Machine-learning estimates, not calculations

ML-r2SCAN gives vacancy-mediated Ca diffusion on the Si sublattice in 3C-carborundum (F-43m, #216) (+2 charge state) a migration barrier of 4.97 eV. ML-r2SCAN gives Br migration by the vacancy mechanism in YF3 (Pnma) (orthorhombic, on F's site, paired with a vacancy of F, charge +3) a migration barrier of 1.58 eV.